1. Co–Ge–Te glass (40 at.% Co, 26 at.% Ge and 34 at.% Te): ML-r2SCAN+rVV10 (remark: a learned potential made the glass) ΔE<sub>form</sub> 0.02 eV per atom
2. Zr-Si-O-N glass (cation ratio Zr:Si = 74:26, N/(N+O) = 0.5): ML-r2SCAN+rVV10 (remark: a learned potential made the glass) ΔE<sub>form</sub> -2.45 eV per atom
3. glassy Co–Nb–B (71 at.% Co, 13 at.% Nb and 16 at.% B): ML-r²SCAN (remark: a learned potential made the glass) ΔE<sub>form</sub> 0.02 eV per atom
4. Si–Sb glass (73 at.% Si and 27 at.% Sb): ML-r2SCAN+rVV10 (remark: a learned potential made the glass) ΔE<sub>form</sub> 0.23 eV per atom
5. AlMgO<sub>x</sub> glass (Al:Mg = 83:17): ML-r2SCAN+rVV10 (remark: a learned potential made the glass) ΔE<sub>form</sub> -3.19 eV per atom
6. La-Zr-O-N glass (cation ratio La:Zr = 51:49, N/(N+O) = 0.5): ML-r2SCAN+rVV10 (remark: a learned potential made the glass) ΔE<sub>form</sub> -2.62 eV per atom
7. silicon germanium zirconium oxide glass (Ge/(Si+Ge+Zr) = 0.23, Zr/(Si+Ge+Zr) = 0.22): ML-r2SCAN+rVV10 (remark: a learned potential made the glass) ΔE<sub>form</sub> -2.80 eV per atom
8. In–Ge–Se glass (15 at.% In, 6 at.% Ge and 79 at.% Se): ML-r2SCAN+rVV10 (remark: a learned potential made the glass) ΔE<sub>form</sub> -0.19 eV per atom
9. glassy Ni–Hf–Mo (78 at.% Ni, 17 at.% Hf and 5 at.% Mo): ML-r²SCAN (remark: a learned potential made the glass) ΔE<sub>form</sub> -0.17 eV per atom
10. amorphous Zr55Ti38La7 oxide: ML-r2SCAN+rVV10 (remark: a learned potential made the glass) ΔE<sub>form</sub> -3.56 eV per atom
11. amorphous Ge25Se34Te41: ML-r2SCAN+rVV10 (remark: a learned potential made the glass) ΔE<sub>form</sub> -0.05 eV per atom
12. Zr-Si-O-N glass (cation ratio Zr:Si = 51:49, N/(N+O) = 0.49): ML-r2SCAN+rVV10 (remark: a learned potential made the glass) ΔE<sub>form</sub> -2.31 eV per atom
13. Si<sub>0.62</sub>Al<sub>0.32</sub>Zn<sub>0.06</sub>O<sub>x</sub> glass: ML-r2SCAN+rVV10 (remark: a learned potential made the glass) ΔE<sub>form</sub> -2.95 eV per atom
14. Zr<sub>0.61</sub>Lu<sub>0.26</sub>Si<sub>0.13</sub>O<sub>x</sub> glass: ML-r2SCAN+rVV10 (remark: a learned potential made the glass) ΔE<sub>form</sub> -3.61 eV per atom
15. amorphous Li84Zr12K4 oxynitride with 6% N: ML-r2SCAN+rVV10 (remark: a learned potential made the glass) ΔE<sub>form</sub> -2.35 eV per atom
16. amorphous Si62B29Fe9 oxide: ML-r2SCAN+rVV10 (remark: a learned potential made the glass) ΔE<sub>form</sub> -2.81 eV per atom
17. glassy Co–Mg–P (66 at.% Co, 8 at.% Mg and 26 at.% P): ML-r²SCAN (remark: a learned potential made the glass) ΔE<sub>form</sub> -0.23 eV per atom
18. silicon-nitrogen glass (54 at.% Si and 46 at.% N, 2.971 g/cc): ML-r2SCAN+rVV10 (remark: a learned potential made the glass) ΔE<sub>form</sub> -0.74 eV per atom
19. Hf-Al-O-N glass (cation ratio Hf:Al = 67:33, N/(N+O) = 0.24): ML-r2SCAN+rVV10 (remark: a learned potential made the glass) ΔE<sub>form</sub> -3.06 eV per atom
20. amorphous Te75Al25 oxynitride with 10% N: ML-r2SCAN+rVV10 (remark: a learned potential made the glass) ΔE<sub>form</sub> -1.47 eV per atom
21. amorphous Si28Bi15Te43Se14: ML-r2SCAN+rVV10 (remark: a learned potential made the glass) ΔE<sub>form</sub> -0.09 eV per atom
22. silicon germanium oxide glass (Ge/(Si+Ge) = 0.3): ML-r2SCAN+rVV10 (remark: a learned potential made the glass) ΔE<sub>form</sub> -2.59 eV per atom
23. Fe–As–C–H glass (33 at.% Fe, 44 at.% As, 14 at.% C and 9 at.% H, 2.811 g/cc): ML-r2SCAN+rVV10 (remark: a learned potential made the glass) ΔE<sub>form</sub> 0.25 eV per atom
24. Ag–Sc–Cr–P glass (23 at.% Ag, 21 at.% Sc, 7 at.% Cr and 49 at.% P): ML-r²SCAN (remark: a learned potential made the glass) ΔE<sub>form</sub> -0.40 eV per atom